These calculated values have been blurred a little, so none is exact

Crystal; System; Method; Remark; Result
polar orthorhombic HfO2; one Mg atom in place of a host Hf atom and Al occupying one Hf site side by side; approximate HSE06; "the host may rearrange around Al_Hf–Mg_Hf(0); the host may rearrange around Al_Hf–Mg_Hf(-1)"; distance of the 0/-1 level below the conduction band 5.04 eV
diamond cubic Si; nearest-neighbor pair of germanium substituting for silicon and substitutional gold on the silicon sublattice; approximate HSE06; -; ε(+1/0) − E_V 0.23 eV
m-ZrO2; complex of Nb on the Zr site and a Zr vacancy; approximate HSE06; "the host may rearrange around Nb_Zr–v_Zr(0); the host may rearrange around v_Zr(-1); v_Zr can rearrange into a lower defect"; binding energy of the complex formed via Nb_Zr(+1) + v_Zr(-1) → Nb_Zr–v_Zr(0) 0.44 eV